Surrogate-model predictions for materials that may not exist:

Calculations on Al$_{3}$Zr$_{5}$ in P4/ncc with ML-DFT (PBEsol) yield an incompressibility of 108 GPa. Calculations on CuLiPO$_{4}$ in P3$_{1}$12 with ML-r2SCAN+U+rVV10 yield an incompressibility of 84 GPa.